Approximate values from a learned model (not first-principles results).

| crystal | space group | method | root mean square (RMS) electron velocity on the Fermi surface [×10⁵ m/s] |
|---|---|---|---|
| Ta<sub>3</sub>MgSi | Cmmm | ML-DFT (r2SCAN) | 3.80 |
| La6Y13Ti2In2Fe3 | C2/m | ML-DFT (r2SCAN) | 1.62 |
| In<sub>2</sub>MnNi<sub>9</sub> | P4/mmm | ML-DFT (r2SCAN) | 3.85 |
| Sc<sub>6</sub>Sn<sub>2</sub>BiTe<sub>3</sub> | C2/m | ML-r2SCAN+rVV10 | 5.80 |
| Zr5Sn3 | P63/mcm | ML-DFT (r2SCAN) | 3.41 |
| Ba3TiCo6Ni6 | P4/nmm | ML-DFT (r2SCAN) | 2.62 |
| HfAlPd2 | I4/mmm | ML-DFT (r2SCAN) | 4.76 |
| Ag4K5F2 | I4/m | ML-r2SCAN+rVV10 | 6.83 |
| SrPdSn | P6<sub>3</sub>/mmc | ML-DFT (r2SCAN) | 6.68 |
| Hf<sub>2</sub>Ta<sub>4</sub>VW<sub>6</sub> | R-3m | ML-DFT (r2SCAN) | 3.81 |
| CrRu<sub>2</sub>Zn | C2 | ML-DFT (r2SCAN) | 2.67 |
| Ca3PtIn3Sn2 | P-62m | ML-DFT (r2SCAN) | 6.49 |
| Cs2Th3As6 | C2/m | ML-r2SCAN+rVV10 | 4.45 |
| AgCuAl<sub>2</sub> | R-3m | ML-DFT (r2SCAN) | 10.4 |
| BaCaCu<sub>2</sub>P<sub>2</sub> | P-3m1 | ML-DFT (r2SCAN) | 3.21 |
| Ti<sub>3</sub>Co<sub>2</sub>Pt | Pm-3m | ML-DFT (r2SCAN) | 3.13 |
| Co<sub>7</sub>Ru<sub>3</sub> | C2/m | ML-DFT (r2SCAN) | 3.46 |
| CrIn<sub>16</sub>Ge<sub>6</sub>BiTe<sub>8</sub> | P4/mmm | ML-DFT (r2SCAN) | 6.08 |
| TiMnW4Au3C3 | Pmc21 | ML-DFT (r2SCAN) | 3.81 |
| Sc<sub>2</sub>CuAg<sub>3</sub> | P4mm | ML-DFT (r2SCAN) | 5.68 |
| Ca<sub>3</sub>Mg<sub>8</sub>Sn<sub>4</sub> | P6<sub>3</sub>mc | ML-DFT (r2SCAN) | 3.99 |
| Hf<sub>3</sub>ZrBi<sub>2</sub> | P4/mmm | ML-DFT (r2SCAN) | 4.29 |
| Zr3OsB4 | Pmmm | ML-DFT (r2SCAN) | 4.85 |
| Ba<sub>4</sub>PtAg<sub>3</sub> | Pmm2 | ML-DFT (r2SCAN) | 4.52 |